A fitted model's guesses for real and hypothetical materials (not first-principles results).

Compound; Functional; Remark; Interfacial cleavage energy [J m-2]
Sn(100)/Al-terminated Nb₂AlC(0001) (211 MAX structure) stack; ML-r2SCAN+rVV10; this method failed a lab check; 1.87
Ta(110)/N-terminated Ta₂N(1̄21̄1) (ε-Fe2N structure) stack; ML-r2SCAN+rVV10; this method failed a lab check; 4.45
Pt(111)/CoSi₂(110) (fluorite structure) stack; ML-r2SCAN+rVV10; this method failed a lab check; 4.46
W(110)/In₂O₃(011̄2) (corundum structure) stack; ML-r2SCAN+rVV10; this method failed a lab check; 2.94
Na(110) on Mo-ended MoC(0001) (tungsten carbide structure); ML-r2SCAN+rVV10; this method failed a lab check; 1.30
Cu₃Au(111)/KBr(001) (rock salt structure) stack; ML-r2SCAN+rVV10; this method failed a lab check; 0.42
Ag(111)/Al-terminated Ti₂AlC(0001) (211 MAX structure) stack; ML-r2SCAN+rVV10; this method failed a lab check; 2.35
Sn(100)/Si-terminated La₂SiO₅(010) (X1 oxyorthosilicate structure) stack; ML-r2SCAN+rVV10; this method failed a lab check; 0.54
CuZn(110) on O-ended PdCoO2(0001) (delafossite structure); ML-r2SCAN+rVV10; this method failed a lab check; 2.89
Cr(110) on B-ended ZrB2(0001) (aluminium diboride structure); ML-r2SCAN+rVV10; this method failed a lab check; 5.83
Pt₃Sn(111)/Al-terminated LiAlO₂(101) (γ-LiAlO2 structure) stack; ML-r2SCAN+rVV10; this method failed a lab check; 1.50
Pt3Sn(111) on N-ended TaN(0001) (tungsten carbide structure); ML-r2SCAN+rVV10; this method failed a lab check; 2.34